Q: What does ML-r2SCAN+rVV10 give for BiSbTe2Mo3S7 [R-3m]?
A: The cohesive energy per atom with spin-orbit coupling (SOC) is 4.01 eV atom⁻¹.

Task: estimate the ML-r2SCAN+rVV10 shifted to the HSE06 gap result for Na2Cu2ZrO4 [C222].
Answer: ideal solar cell efficiency for a 0.5 μm thick absorber with direct absorption only 2.0 %

Task: estimate the ML-r2SCAN+rVV10 result for K6SrGe3Pb2Cl18 [R3].
Answer: hole effective mass mh* in the (001) plane 1.11 m_e

Task: estimate the ML-r2SCAN+rVV10 and r2SCAN result for BaAg2SiSe4 [I222].
Answer: maximum thickness-mode electromechanical coupling coefficient k_t² 0.09 %